compound & theory & remark & result \\
\hline
a-Al$_{0.43}$Sc$_{0.3}$Si$_{0.27}$O$_{1.635}$ & ML-DFT-r2SCAN & a learned potential made the glass & estimated bandgap with tail states 4.3 eV \\
a-As$_{13}$Sb$_{8}$Se$_{19}$Te$_{60}$ & ML-DFT-HSE06 & a learned potential made the glass & estimated band gap excluding tail states 1.3 eV \\